Machine-learning estimates, not calculations

At the ML-r²SCAN+rVV10 level, a NaI(100) [Fm-3m]/FeF2(001) [P4_2/mnm] junction shows a work of separation of 0.92 J/m².

At the ML-r²SCAN+rVV10 level, a Ru(0001) [P6_3/mmc]/Mo5Si3(100) [I4/mcm] junction shows a work of separation of 4.87 J/m².

At the ML-r²SCAN+rVV10 level, a NbN(100) [Fm-3m]/Cu3TaS4(110) [P-43m] junction (remark: this method failed a lab check: work of separation) shows a work of separation of 1.04 J/m².

At the ML-r²SCAN+rVV10 level, a Ni(100) [Fm-3m]/Ca2AsI(0001) [R-3m] junction (remark: this method failed a lab check: work of separation) shows a work of separation of 0.55 J/m².

At the ML-r²SCAN+rVV10 level, a SrPd5(0001) [P6/mmm]/Sb2TeSe2(0001) [R3m] junction (remark: this method failed a lab check: work of separation) shows a work of separation of 1.53 J/m².

At the ML-r²SCAN+rVV10 level, a TaS2(0001) [P6_3/mmc]/AlGaAs2(100) [P-4m2] [zincblende (110)] junction (remark: this method failed a lab check: work of separation) shows a work of separation of 0.44 J/m².

According to ML-r²SCAN+rVV10, a CaAg(010) [Cmcm]/Ti2AlC(0001) [P6_3/mmc] junction has a work of separation of 2.07 J/m².

At the ML-r²SCAN+rVV10 level, a TiSi2(001) [Fddd]/Y5Ge3(0001) [P6_3/mcm] junction shows a work of separation of 2.73 J/m².

At the ML-r²SCAN+rVV10 level, a Cu3Sn(100) [Pmmn]/Mg3Sb2(0001) [P-3m1] junction (remark: this method failed a lab check: work of separation) shows a work of separation of 1.07 J/m².

According to ML-r²SCAN+rVV10, a Th(111) [Fm-3m]/BaGeF6(11-20) [R-3m] junction (remark: this method failed a lab check: work of separation) has a work of separation of 1.09 J/m².

According to ML-r²SCAN+rVV10, P21/c MoO2(100) on C2/c Pd5B2(100) has a work of separation of 2.06 J/m².

According to ML-r²SCAN+rVV10, a ZrH2(112) [I4/mmm]/ScS(100) [Fm-3m] junction has a work of separation of 1.24 J/m².

According to ML-r²SCAN+rVV10, P63/m Nb3Se4(10-10) on P4/nmm HfSiS(001) has a work of separation of 1.04 J/m².

At the ML-r²SCAN+rVV10 level, a WN(0001) [P-6m2]/Cs2P3(001) [Fmmm] junction (remark: this method failed a lab check: work of separation) shows a work of separation of 1.01 J/m².

At the ML-r²SCAN+rVV10 level, Fm-3m Be2C(111) on Pnma SrCaSn(100) shows a work of separation of 0.65 J/m².

According to ML-r²SCAN+rVV10, a NiAs(10-10) [P6_3/mmc]/SrSn2As2(0001) [R-3m] junction has a work of separation of 0.7 J/m².

According to ML-r²SCAN+rVV10, a MgAg(100) [Pm-3m]/NbN(100) [Fm-3m] junction has a work of separation of 1.29 J/m².

At the ML-r²SCAN+rVV10 level, a WB2(0001) [P6_3/mmc]/ZrGeTe4(010) [Cmc2_1] junction (remark: this method failed a lab check: work of separation) shows a work of separation of 2.14 J/m².

According to ML-r²SCAN+rVV10, a SrCaSn(001) [Pnma]/NaMgAs(001) [P4/nmm] junction has a work of separation of 0.65 J/m².

At the ML-r²SCAN+rVV10 level, a FeSe2(001) [Pnnm]/La4Ti3O12(01-12) [R-3] junction shows a work of separation of 0.71 J/m².

According to ML-r²SCAN+rVV10, a Rh2P(100) [Fm-3m]/Pt2Si3(10-10) [P6_3/mmc] junction has a work of separation of 4.75 J/m².

At the ML-r²SCAN+rVV10 level, a TaGe2(10-11) [P6_222]/TiAl(101) [P4/mmm] junction shows a work of separation of 3.1 J/m².

According to ML-r²SCAN+rVV10, a NiB(111) [Cmcm]/RbF(100) [Fm-3m] junction (remark: this method failed a lab check: work of separation) has a work of separation of 0.36 J/m².

At the ML-r²SCAN+rVV10 level, a La2Sn2O7(100) [Fd-3m]/InNbO4(110) [P2/c] junction shows a work of separation of 1.33 J/m².